| formula | symmetry | method | effective hole mass [m0] |
|---|---|---|---|
| Ca$_3$GeCl$_8$ | #166 | ML-r2SCAN+rVV10 | 2.4 |
| C$_3$H$_7$TiNO$_7$ | #19 | ML-r2SCAN+U+rVV10 | 7 |
| La$_2$ScAcO$_6$ | #69 | ML-r2SCAN | 1.8 |
| RbInPtSeO$_6$ | #63 | ML-r2SCAN | 3 |